Machine-learning estimates, not calculations

Q: What does estimated r²SCAN+rVV10 give for cubic Laves phase YRh2(111) on a hexagonal WSe2(0001) substrate (remark: this method failed a lab check: work of separation)?
A: The ideal work of separation (W_sep) is 1.43 J m⁻².

Task: estimate the estimated r²SCAN+rVV10 result for orthorhombic VB(010) on a tetragonal NbAs(101) substrate.
Answer: ideal work of separation (W_sep) 3.92 J m⁻²

Q: What does estimated r²SCAN+rVV10 give for Cu3Au-type NbIr3(110) on a L12 TmIn3(100) substrate?
A: The ideal work of separation (W_sep) is 3.95 J m⁻².

Task: estimate the estimated r²SCAN+rVV10 result for orthorhombic YGe3(010) on a cubic CsPbCl3(100) substrate (remark: this method failed a lab check: work of separation).
Answer: ideal work of separation (W_sep) 1.2 J m⁻²

Q: What does estimated r²SCAN+rVV10 give for tetragonal Mo2N(101) on an α-Tl(10-10) substrate?
A: The ideal work of separation (W_sep) is 2.36 J m⁻².

Task: estimate the estimated r²SCAN+rVV10 result for orthorhombic PdSi(101) on a cotunnite-type BaH2(001) substrate (remark: this method failed a lab check: work of separation).
Answer: ideal work of separation (W_sep) 1.22 J m⁻²

Q: What does estimated r²SCAN+rVV10 give for Sr(001)/rhombohedral trifluoride-structured AlF3(11−20) (remark: this method failed a lab check: a work of adhesion's change between two substrates)?
A: The separation work is 0.62 J m⁻².

Q: What does estimated r²SCAN+rVV10 give for orthorhombic ZrGe2(001) on a tetragonal FePt(100) substrate?
A: The ideal work of separation (W_sep) is 3.25 J m⁻².

Q: What does estimated r²SCAN+rVV10 give for trigonal Ag2F(01-11) on a hexagonal close-packed Os(10-11) substrate?
A: The ideal work of separation (W_sep) is 2.5 J m⁻².

Task: estimate the estimated r²SCAN+rVV10 result for TaN(10-10) (P-6m2) on a hexagonal Ru(10-11) substrate.
Answer: ideal work of separation (W_sep) 2.96 J m⁻²

Task: estimate the estimated r²SCAN+rVV10 result for tetragonal Sn(100) on an orthorhombic SrSn(010) substrate.
Answer: ideal work of separation (W_sep) 0.92 J m⁻²

Task: estimate the estimated r²SCAN+rVV10 result for cubic InP(111)B on a rhombohedral KYS2(0001) substrate.
Answer: ideal work of separation (W_sep) 0.59 J m⁻²

Task: estimate the estimated r²SCAN+rVV10 result for Pm-3m ZrRu(100) on P-4m2 InGaSb2(001) [zincblende (100)] (remark: this method failed a lab check: work of separation).
Answer: ideal work of separation (W_sep) 3.85 J m⁻²

Q: What does estimated r²SCAN+rVV10 give for Pm-3m HoRh(110) on Fddd Sc2Te3(001) (remark: this method failed a lab check: work of separation)?
A: The ideal work of separation (W_sep) is 1.52 J m⁻².

Q: What does estimated r²SCAN+rVV10 give for cubic KMgF3(110) on an orthorhombic ScAlN2(010) [wurtzite (10-10)] substrate?
A: The ideal work of separation (W_sep) is 1.21 J m⁻².

Task: estimate the estimated r²SCAN+rVV10 result for trigonal TiSe2(0001) on a cubic ErSb(100) substrate.
Answer: ideal work of separation (W_sep) 0.67 J m⁻²

Task: estimate the estimated r²SCAN+rVV10 result for rhombohedral RbLuSe2(0001) on a tetragonal Cu2S(102) substrate.
Answer: ideal work of separation (W_sep) 0.5 J m⁻²

Q: What does estimated r²SCAN+rVV10 give for bct In(001) on a monoclinic Hf2Te(001) substrate?
A: The ideal work of separation (W_sep) is 1.05 J m⁻².

Task: estimate the estimated r²SCAN+rVV10 result for orthorhombic Pd2B(101) on a γ-Mg2GeO4(111) substrate (remark: this method failed a lab check: work of separation).
Answer: ideal work of separation (W_sep) 2.14 J m⁻²

Task: estimate the estimated r²SCAN+rVV10 result for cubic CoSi(100) on a monoclinic LuNbO4(110) substrate (remark: this method failed a lab check: work of separation).
Answer: ideal work of separation (W_sep) 1.07 J m⁻²

Q: What does estimated r²SCAN+rVV10 give for Cu3Au-type HfIr3(111) on a trigonal MgCl2(0001) substrate (remark: this method failed a lab check: work of separation)?
A: The ideal work of separation (W_sep) is 0.39 J m⁻².

Q: What does estimated r²SCAN+rVV10 give for body-centered cubic Nb(110) on a cubic ZnTe(100) substrate (remark: this method failed a lab check: work of separation)?
A: The ideal work of separation (W_sep) is 1.84 J m⁻².

Task: estimate the estimated r²SCAN+rVV10 result for cubic LaRh2(100) on an orthorhombic Y3TaO7(010) substrate (remark: this method failed a lab check: work of separation).
Answer: ideal work of separation (W_sep) 2.3 J m⁻²

Q: What does estimated r²SCAN+rVV10 give for AlB2-type YbSi2(11-20) on a D0a Cu3Al(021) substrate?
A: The ideal work of separation (W_sep) is 2 J m⁻².